Surrogate-model predictions

According to surrogate HSE06, a P–Lu defect pair (P_{O}–Lu_{Hf}) in monoclinic hafnium oxide (remark: shallow levels aren't counted) has a (4+/2+) charge transition level above the VBM of 2.17 eV. According to estimated HSE06, a Zn–Ag defect pair (Zn_{Si}–Ag_{Si}) in 4H-silicon carbide (remark: shallow levels aren't counted) has a (+/0) charge transition level above the VBM of 0.08 eV. According to surrogate HSE06, a Si–P defect pair (Si_{Al}–P_{O}) in alpha-alumina (remark: shallow levels aren't counted) has a (3+/2+) charge transition level above the VBM of 1.55 eV. According to surrogate HSE06, B on Hf's site next to Si on Zr's site in HfZrO4 (Pc) (an ordered alloy) (remark: shallow levels aren't counted) has a (2+/+) charge transition level above the VBM of 0.76 eV.